1. Ir3Ni13Sb16 (P-3m1), (0001) face: ML-RPBE adsorption energy of atomic sulfur at the GGA-RPBE level -0.26 eV
2. TlScHfSe4 (R3m): ML-r2SCAN isotopically pure average lattice thermal conductivity at 300 K (r2SCAN, BTE) 1.21 W/mK
3. Ba2Ca(BO3)2 (C2/m), substitutional C impurity at the B site: ML-r²SCAN with HSE06 band edges (remark: further charges may be stable) (+/0) CTL above the VBM 3.61 eV
4. Ga9Sb21Te70 glass: ML-HSE06 (remark: a learned potential made the glass) predicted energy gap excluding band tails 1.20 eV
5. Li2GeN2 (I4/mmm), (107) surface: ML-r2SCAN E_vac − E_VBM 4.41 eV
6. HfZr3Se5O9 (Pnma), interstitial Cu: an ML model of the study of a defect (r²SCAN, against HSE06's band edges) (remark: further charges may be stable) E_f(defect) at E_F = (E_V + E_C)/2 for the most favorable chemical potentials 1.49 eV
7. Cs2PtCl4 (P4/mmm), for T = 300 K: ML-r²SCAN+rVV10 isotopically pure κ_ph 0.72 W/mK
8. δ-NbN (100)/SrSnO3 (001): ML-r²SCAN+rVV10 with HSE06 band edges (remark: this method failed a lab check) Φ_Bn -0.06 eV
9. SrSnO3/La0.5Y0.5Sc0.5In0.5O3 on KNbO3(001): an ML model of a dielectric-dependent hybrid + spin-orbit coupling (remark: this method failed a lab check) conduction band discontinuity ΔE_c (positive if higher in La0.5Y0.5Sc0.5In0.5O3) 2.68 eV
10. Tl2S3 (Cc), (010) face: ML-r2SCAN γ_surf 0.18 J/m2
11. Fd-3m Si(110) on C2/c Nb2O5(100): ML-r²SCAN+rVV10 (remark: this method failed a lab check) work of separation W_sep 1.56 J/m2
12. Cu5ScO4 (Pc): ML-r2SCAN predicted band-gap energy 0.22 eV
13. Ge5S37Sb32W26 glass: ML-r²SCAN with HSE06's shift (remark: a learned potential made the glass; this method failed a lab check) predicted optical band gap (Tauc) 1.31 eV
14. NaSrMoF6 (P42/mmc): ML-r²SCAN+U effective mass (holes) 16.2 m₀
15. V2NiPt3 (Pmm2): ML-r2SCAN free-carrier plasma frequency 3.80 eV
16. Mn2PdSi (I-4m2): ML-r2SCAN elastic shear modulus 49 GPa
17. Lu2TeS2 (I41md): ML-G0W0 with spin-orbit coupling predicted band-gap energy 2.79 eV
18. BaH2 (011)/Pd4S (110), fit 4: ML-r²SCAN+rVV10 (remark: this method failed a lab check) work of separation W_sep 2.32 J/m2
19. Mn2YMo3Se8 (P-1): ML-r²SCAN, with HSE06's ε∞ static dielectric constant 16.6
20. 1L WSSe (S side down) in contact with Mo (100): ML-r²SCAN+rVV10 unrelaxed W_sep 1.97 J/m2
21. amorphous Ge27Te42Se31: ML-r2SCAN (remark: a learned potential made the glass) ε_s 16.1
22. SrNiSb2O7 (P21/c), Ni–Sr exchange defect, charge: 0: ML-r²SCAN+U energy required to interchange two atoms on nearby lattice sites 2.96 eV
23. CaCu2(SeO3)2Cl2 (P21), (101) face, from the bulk band edges: ML-HSE06 E_vac − E_VBM 7.82 eV
24. NiGeO3 (Pna21): ML-HSE06 heat of formation -1.55 eV/atom
25. solid solution of germanium in copper at a temperature of 800 K: ML-r2SCAN GB segregation free energy -0.38 eV
26. NbCuWFe (F-43m): ML-r2SCAN heat of formation 0.22 eV/atom
27. VNiPt (Pmmn), neutral Ni vacancy, Ni-rich: ML-r2SCAN ΔE_f 1.89 eV
28. CuAl2SiBSe7 (P31): ML-r2SCAN heat of formation -0.59 eV/atom
29. Ir (111) coating on ζ-Fe2N-structured Mo2C (111): ML-r²SCAN+rVV10 (remark: this method failed a lab check) work of separation W_sep 4.19 J/m2
30. Ba2Rh2Al3 (C2/m), (001) face: ML-r2SCAN γ_surf 0.70 J/m2
31. Ge10Se81Si9 glass: ML-r²SCAN+rVV10 (remark: a learned potential made the glass) ΔE_form -0.13 eV/atom
32. K2In2BrSb (P-4m2): ML-PBEsol bulk modulus B 19.4 GPa